{"formula": "orthorhombic ScAu2Al", "sg": "Cmcm", "xc": "ML-DFT-PBEsol", "room-temperature resistivity [μΩ·cm]": 31.1}
{"formula": "rhombohedral Hf3Zr4Sb5N", "sg": "R-3", "xc": "ML-DFT-r2SCAN", "room-temperature resistivity [μΩ·cm]": 83}